# Machine-learning estimates for possibly hypothetical materials (not simulated directly)

We ran ML-r2SCAN+rVV10 on the (100) surface of CsZrReN4 (Pbcn) and found that its IP is 3.85 eV.

When Ba<sub>4</sub>TlCr<sub>2</sub>AuSe<sub>8</sub> (Cm, No. 8) is calculated with ML-r2SCAN+rVV10, the formation energy per atom is -1.44 eV/atom.

We ran ML-r2SCAN meta-GGA on a neutral rhodium vacancy defect (VRh) in Rh<sub>8</sub>C<sub>5</sub> (R-3m, No. 166) (Rh-rich) and found that its E<sub>form</sub> is 1.70 eV.

When the junction between Al<sub>x</sub>Ga<sub>1−x</sub>As (x = 0.1875) and InAs<sub>1−x</sub>P<sub>x</sub> (x = 0.5), (001) orientation, at the in-plane lattice constant of InP is calculated with ML-HSE06 with spin–orbit coupling (remark: this method failed a lab check), the conduction band lineup (InAs<sub>0.5</sub>P<sub>0.5</sub> measured from Al<sub>0.1875</sub>Ga<sub>0.8125</sub>As) is -0.29 eV.

We ran ML-r2SCAN with hybrid band edges on the interface between a-Nb<sub>0.9</sub>Mg<sub>0.1</sub>O<sub>2.35</sub> and ML MoS<sub>2</sub> (remark: a learned potential made the glass; this method failed a lab check) and found that its conduction band lineup (Nb<sub>0.9</sub>Mg<sub>0.1</sub>O<sub>2.35</sub> measured from MoS<sub>2</sub>) is 0.53 eV.

We ran ML-r2SCAN meta-GGA on melt-quenched amorphous Al<sub>17.9</sub>Hf<sub>9.3</sub>Si<sub>5.4</sub>Nb<sub>3.2</sub>O<sub>64.2</sub> (remark: a learned potential made the glass) and found that its static dielectric constant is 11.2.

We ran ML-r2SCANh on CsBe3BH10 (Fmmm) and found that its estimated band gap is 6.02 eV.

We ran ML-r2SCAN+rVV10 on Be7SnTe8 (P3m1) (temperature: 300) and found that its κ<sub>L</sub> (avg., isotopically pure, 300 K, r2SCAN-BTE) is 14.8 W/m-K.